Surrogate-model predictions

Crystal; Symmetry; Method; Permittivity at 633 nm (ε1)
Pr2AgAu; P21/m; ML-DFT (r2SCAN); -7.3